Estimated by a model fitted to DFT

crystal	space group	case	functional	remark	result
3C-SiC	-	Va_Si-mediated Li_Si diffusion, q=+1	ML-predicted r2SCAN	-	migration barrier 3.77 eV
zinc-blende InP	-	As_P–O_P center	estimated HSE06	-	pairing energy (As_P (q = 0) + O_P (q = 0) → (As_P-O_P) (q = 0), isolated defects minus complex) 0.11 eV
monoclinic HfO2	P21/c	La on Hf's site next to interstitial Co	ML-estimated HSE06	shallow levels aren't counted	(2+/+) CTL above the VBM 1.6 eV
alpha-quartz SiO₂	No. 154	Zr_Si–Cᵢ center	ML-predicted HSE06	-	pairing energy (Fermi energy at the conduction band edge, isolated defects minus complex) 1.09 eV
MgO	No. 225	Se_O–Va_O center	ML-predicted HSE06	-	pairing energy (Fermi energy at the conduction band edge, isolated defects minus complex) 0.45 eV
wurtzite ZnO	No. 186	In_Zn–Niᵢ center	surrogate HSE06	shallow levels aren't counted	(3+/2+) CTL below the CBM 2.21 eV
SiGe	F-43m	S migration by the interstitial mechanism, ordered zinc-blende, charge +2	ML-HSE06	-	migration barrier 1.33 eV
alpha-Al₂O₃	-	La_Al–W_Al center	ML-HSE06	shallow levels aren't counted	(+/0) CTL above the VBM 5.18 eV
wurtzite GaN	No. 186	Hf_Ga–Y_Ga center	surrogate HSE06	-	pairing energy (neutral defects, isolated defects minus complex) 0.07 eV
beta-Ga₂O₃	No. 12	Cl_O–Mo_Ga center	surrogate HSE06	shallow levels aren't counted	(4+/3+) CTL above the VBM 1.02 eV
molybdenite (MoS₂)	No. 194	Cl_S–F_S center	ML-HSE06	-	pairing energy (Fermi energy at the conduction band edge, isolated defects minus complex) 0.47 eV
CaF₂	No. 225	Te_F–Hᵢ center	surrogate HSE06	shallow levels aren't counted	(4+/2+) CTL above the VBM 1.73 eV
monoclinic ZrO2	P21/c	interstitial Be next to interstitial Cu	surrogate HSE06	-	pairing energy (Beᵢ (q = +2) + Cuᵢ (q = +3) → (Beᵢ-Cuᵢ) (q = +5), isolated defects minus complex) -0.8 eV
HfSiO4	I41/amd	C on O's site next to interstitial Be	surrogate HSE06	-	pairing energy (C_O (q = 0) + Beᵢ (q = +2) → (C_O-Beᵢ) (q = +2), isolated defects minus complex) 1.23 eV
AlN	P63mc	S migration by the vacancy mechanism, wurtzite, on N's site, paired with a vacancy of N, charge 0	surrogate r2SCAN	-	migration barrier 4.99 eV
cubic diamond (C)	-	Au_C–Ba_C center	ML-predicted HSE06	-	pairing energy (Fermi energy at the conduction band edge, isolated defects minus complex) 0.83 eV
diamond cubic Si	-	N_Si–Coᵢ center	ML-HSE06	-	pairing energy (N_Si (q = -1) + Coᵢ (q = +1) → (N_Si-Coᵢ) (q = 0), isolated defects minus complex) 1.57 eV
HfZrO₄	No. 7	La_Zr–Si_O center, modeled as an ordered alloy	ML-estimated HSE06	shallow levels aren't counted	(2-/3-) CTL above the VBM 3.83 eV
2H-WSe₂	-	Cd_W–Re_W center	ML-estimated HSE06	shallow levels aren't counted	(+/0) CTL above the VBM 0.02 eV